Predictions of a model fitted to DFT for real and hypothetical materials (not first-principles results):

compound & space group & case & theory & remark & result \\
\hline
AlN(000$\bar{1}$) with a NiZn overlayer & - & - & ML-r2SCAN & - & interface energy per unit area 2.0 J/m2 \\
Na$_{3}$Li$_{2}$I$_{3}$Br$_{2}$ & I4/mmm, tetragonal & - & ML-r2SCAN+rVV10 & - & electron effective mass m* 0.3 m₀ \\
a-Co$_{53}$Nb$_{27}$Sc$_{11}$B$_{9}$ & - & - & ML-r2SCAN & a learned potential made the glass; the modulus is about 15% above a fully relaxed glass's & modulus of elasticity in tension 134 GPa \\
Ge(111) with an YCu$_{2}$ overlayer & - & - & ML-r2SCAN & - & interface energy per unit area -0.8 J/m2 \\
Mg$_{4}$In$_{5}$Sn$_{2}$Au intermetallic & Pnma, orthorhombic & gold–indium anti-site defect pair, charge: 0 & ML-r2SCAN & - & formation energy of a close antisite pair 0.3 eV \\
CuNiPdSe4 & Imma & - & ML-r2SCAN & - & E$_{f}$ -0.3 eV/atom \\
single-layer MoSe$_{2}$/Td-MoTe$_{2}$ & - & - & ML-r2SCAN+rVV10 & - & energy per unit area to separate the interface into unrelaxed slabs 0.3 J/m2 \\
Bi3In5Se12 & Ia-3d & at 300 K & ML-r2SCAN & - & lattice thermal conductivity κ$_{l}$ in the absence of isotopic disorder 0.4 W/m-K \\
Nd$_{2}$Cu(SO$_{4}$)$_{2}$(TeO$_{3}$)$_{2}$(010) slab & P$\bar{1}$, triclinic & from the bulk band edges & ML-HSE06 & 4f levels left out & ionization energy 8.0 eV \\
Rb$_{2}$Tl$_{2}$Te$_{2}$Se(001) slab & C2/m, monoclinic & - & ML-r2SCAN+rVV10 & - & surface formation energy 0.2 J/m2 \\
ordered Zr$_{0.5}$Ti$_{0.5}$O$_{2}$ & P2/c, monoclinic & H interstitial (H$_{\mathrm{i}}$), in the growth that favours it most & ML-r2SCAN with HSE06 band edges & further charges may be stable & E$_{form}$ (E$_{F}$ at midgap) 0.3 eV \\
Ca3Ge2P4 & P21/c & interstitial H, in the growth that favours it most & ML-r2SCAN with HSE06 band edges & further charges may be stable & E$_{form}$ (E$_{F}$ at midgap) 1.2 eV \\
Al-terminated 211 MAX-type V$_{2}$AlC(0001) covered by Al(111) & - & - & ML-r2SCAN+rVV10 & this method failed a lab check & work of separation W$_{sep}$ 2.2 J/m2 \\
SrCu$_{4}$Ag intermetallic & Cmmm, orthorhombic & (131) surface plane & ML-r2SCAN & - & surface formation energy 1.1 J/m2 \\
BaRaSrWO$_{6}$ & R$\bar{3}$, rhombohedral & O-site F (F$_{\mathrm{O}}$), in the growth that favours it most & ML-r2SCAN with HSE06 band edges & further charges may be stable & E$_{form}$ (E$_{F}$ at midgap) -0.7 eV \\
Ba4Cu11SiAgSn & Pmmm & neutral Cu vacancy, Cu-rich & ML-r2SCAN & - & E$_{form}$ 0.3 eV \\
film of amorphous Be$_{0.9}$Ti$_{0.1}$O$_{1.1}$ on single-layer MoTe$_{2}$ & - & - & ML-r2SCAN with hybrid band edges & a learned potential made the glass; this method failed a lab check & electron injection barrier 2.1 eV \\
calcium manganese iron oxide Ca$_{6}$Mn$_{2}$Fe$_{2}$O$_{13}$ & P4/mmm, tetragonal & - & ML-r2SCAN & - & estimated E$_{g}$ 0.2 eV \\
hafnium iodide HfI$_{2}$ & Pnna, orthorhombic & - & ML-r2SCAN+rVV10 & - & electron effective mass m* 0.9 m₀ \\
Si$_{4}$Ge$_{2}$SbAs$_{7}$ & C2/c, monoclinic & - & ML-r2SCAN & - & E$_{f}$ -0.1 eV/atom \\
Ca$_{3}$V$_{4}$O$_{12}$F$_{2}$(110) slab & C2/c, monoclinic & - & ML-r2SCAN & - & surface formation energy 0.5 J/m2 \\
Lu6Ti3N10 & Cmc21 & - & ML-r2SCAN & - & E$_{f}$ -1.9 eV/atom \\
SrO-terminated cubic perovskite-type SrTiO$_{3}$(001) covered by Nb(110) & - & - & ML-r2SCAN+rVV10 with HSE06 band edges & - & Schottky barrier height for electrons 0.0 eV \\
Li$_{6}$Nb$_{12}$Sb$_{6}$As$_{9}$O$_{5}$ & P4/nmm, tetragonal & - & ML-HSE06 & - & estimated E$_{g}$ 0.0 eV \\
Y$_{2}$GeO$_{5}$ & P31m, trigonal & at 300 K & ML-r2SCAN & - & lattice thermal conductivity κ$_{l}$ in the absence of isotopic disorder 5 W/m-K \\
hafnium niobium nitride Hf$_{3}$NbN & Pm$\bar{3}$m, cubic & (211) surface plane & ML-r2SCAN+rVV10 & - & work function Φ 3.5 eV \\
Zn$_{3}$Rh intermetallic & Pm$\bar{3}$n, cubic & - & ML-r2SCAN & without LO-TO splitting & highest-frequency Γ mode without LO–TO splitting 240 cm⁻¹ \\
lithium niobium oxide LiNbO$_{3}$ & R3c, rhombohedral & Nb-site Mo (Mo$_{\mathrm{Nb}}$), in the growth that favours it most & ML-r2SCAN with HSE06 band edges & further charges may be stable & E$_{form}$ (E$_{F}$ at midgap) -1.3 eV \\
Ge(001) with a CoIn$_{2}$ overlayer & - & - & ML-r2SCAN with HSE06 band edges & this method failed a lab check & Schottky barrier height for electrons 0.6 eV \\
Cr3TeSe2 & R-3m & - & ML-r2SCAN+rVV10 & - & elastic shear modulus 33 GPa \\
amorphous SiO$_{2}$/HfO$_{2}$ with a mixed-oxide dipole layer (75% Ac, 25% Pb) & - & - & ML-r2SCAN & a learned potential made the glass; this method failed a lab check; the HfO2 is largely crystalline & ΔV$_{th}$ -0.76 V \\
film of SrCO$_{3}$(101) (Pnma) on ScTaO$_{4}$(11$\bar{1}$) (P2/c) & - & - & ML-r2SCAN+rVV10 & this method failed a lab check & work of separation W$_{sep}$ 1.0 J/m2 \\